Predictions of a model fitted to DFT for known or invented materials.

Compound & Space group & System & Theory & Remark & Result \\
\hline
Ga3ZnV8O16 & C2 & - & ML-r2SCAN+U & - & electron effective mass m* 7.8 m0 \\
Al$_{5}$Sb$_{3}$Te$_{3}$ & Pmm2 & neutral missing Al atom, Al-rich & ML-DFT-r2SCAN & - & formation energy E$_{f}$ 2.07 eV \\
K$_{2}$Ga$_{3}$Ge$_{5}$Au$_{5}$S$_{20}$ & Cm & missing Au atom, in the growth that favours it most & ML-r2SCAN with HSE06 band edges & further charges may be stable & midgap formation energy 0.24 eV \\
CaTi–Al$_{2}$O$_{3}$ interface, with 2 interfacial O atoms per nm² & - & - & ML-DFT-r2SCAN & a learned potential made the glass; this method failed a lab check & WF_eff 3.24 eV \\
potassium calcium oxide K$_{2}$Ca$_{2}$O$_{3}$ & P2$_{1}$/c & - & ML-DFT-HSE06 & - & predicted band gap 3.97 eV \\
Ag$_{2}$CdGeTe$_{3}$Se & Cm & H interstitial, in the growth that favours it most & ML-r2SCAN+rVV10 with HSE06 band edges & further charges may be stable & midgap formation energy 1.46 eV \\
amorphous Hf88S12 oxide & - & - & ML-DFT-r2SCAN & a learned potential made the glass & total dielectric constant (electronic + ionic) 16.9 \\
amorphous Sb8Te44Se48 & - & - & ML-r2SCAN+D3 & a learned potential made the glass & E$_{form}$ 0.05 eV/atom \\
thallium oxide Tl$_{3}$O & Imm2 & - & ML-r2SCAN+rVV10 & - & predicted band gap 0.00 eV \\
Sr–Al$_{2}$O$_{3}$ interface, with 2 interfacial O atoms per nm² & - & - & ML-DFT-r2SCAN & a learned potential made the glass; this method failed a lab check & WF_eff 3.21 eV \\
CaYSiO$_{3}$N & Pnma & C substituting for O, in the growth that favours it most & ML-r2SCAN with HSE06 band edges & further charges may be stable & midgap formation energy 3.59 eV \\
CsAl(SeO$_{4}$)$_{2}$ & Aea2 & - & ML-DFT-HSE06 & - & predicted band gap 5.60 eV \\
P42/mnm TiO2(110) on I-42d CuInS2(110) & - & - & ML-r2SCAN+rVV10 with HSE06 band edges & - & hole barrier from TiO$_{2}$ into CuInS$_{2}$ -2.32 eV \\
CrTaO$_{4}$F$_{3}$ & Cc & - & ML-DFT-r2SCAN & without LO-TO splitting & highest phonon wavenumber at q = 0 (without LO–TO splitting) 1104 cm-1 \\
niobium germanide Nb$_{3}$Ge & Pm$\bar{3}$n & single Ge ↔ Nb site swap, charge: 0 & ML-DFT-r2SCAN & - & close anti-site pair energy 0.62 eV \\
copper cadmium gallium telluride CuCdGaTe$_{3}$ & Cm & - & ML-DFT-HSE06 & - & static ε$_{r}$ 11.5 \\
Cu2ZrSi & Fm-3m & - & ML-DFT-r2SCAN & without LO-TO splitting & highest phonon wavenumber at q = 0 (without LO–TO splitting) 249 cm-1 \\
scandium titanium nitride Sc$_{2}$TiN$_{3}$ & P$\bar{3}$m1 & neutral missing N atom, N-rich & ML-DFT-r2SCAN & - & formation energy E$_{f}$ 3.73 eV \\
Bi4V2O11 & P-1 & Yb on Bi's site & ML-r2SCAN with HSE06 band edges & further charges may be stable & (0/-) CTL above the VBM 2.70 eV \\
zirconium bismuth antimonide Zr$_{3}$Bi$_{2}$Sb & Cmcm & - & ML-r2SCAN+rVV10 & - & ħω_p 2.50 eV \\
interface of La$_{0.5}$Y$_{0.5}$InO$_{3}$ with BaSnO$_{3}$ on a (001) SrHfO$_{3}$ substrate & - & - & an ML model of a dielectric-dependent hybrid + SOC & this method failed a lab check & electron barrier from La$_{0.5}$Y$_{0.5}$InO$_{3}$ into BaSnO$_{3}$ -2.16 eV \\
CoSbO$_{4}$ & Pnma & - & ML-DFT-HSE06 & - & predicted band gap 3.01 eV \\
orthorhombic Ag2BaSnSe4(001)/orthorhombic Zr3AlN(010) & - & - & ML-r2SCAN+rVV10 & this method failed a lab check & work of separation 2.81 J/m2 \\
Co$_{2}$C(VC$_{4}$) & C2/c & - & ML-r2SCAN+U & - & shear modulus 149 GPa \\
Al$_{3}$Sc(111) on a NaTaO$_{3}$(001) (orthorhombic perovskite type) substrate & - & - & ML-r2SCAN+rVV10 & this method failed a lab check & work of separation 1.22 J/m2 \\
Cs2SnI2Cl2 & I4/mmm & - & ML-r2SCAN+rVV10 & - & electron effective mass m* 0.32 m0 \\
interface of InAlP (In fraction 0.875) with Al$_{0.25}$Ga$_{0.75}$As$_{0.4375}$P$_{0.5625}$ on a (001) InP substrate & - & - & ML-HSE06 + SOC & this method failed a lab check & electron barrier from In$_{0.875}$Al$_{0.125}$P into Al$_{0.25}$Ga$_{0.75}$As$_{0.4375}$P$_{0.5625}$ 0.05 eV \\
glassy indium zinc hafnium oxide (Zn/(In+Zn+Hf) = 0.34, Hf/(In+Zn+Hf) = 0.1) & - & - & ML-r2SCAN+rVV10 & a learned potential made the glass & E$_{form}$ -1.95 eV/atom \\
LiY2FeO6 & R-3 & - & ML-DFT-r2SCAN & without LO-TO splitting & highest phonon wavenumber at q = 0 (without LO–TO splitting) 679 cm-1 \\
non-crystalline Cu-Zr (45 at.% Zr, balance Cu) & - & - & ML-DFT-r2SCAN & a learned potential made the glass; the modulus is about 15% above a fully relaxed glass's & modulus of elasticity in tension 81 GPa \\
titanium nitride Ti$_{3}$N & R$\bar{3}$m & (10$\bar{1}$4) facet & ML-DFT-r2SCAN & - & workfunction 3.82 eV \\
intermetallic Fe$_{4}$Ni$_{3}$Hf$_{4}$ & P6$_{3}$/mcm & - & ML-DFT-r2SCAN & - & ΔE$_{f}$ -0.24 eV/atom \\